Machine-learning estimates for real and hypothetical materials (not simulated directly).

[ML-r2SCAN+rVV10 with HSE06 band edges] Co (0001)/YTaO4 (010) (M′-fergusonite structure) interface: barrier height ΦBn = 1.2 eV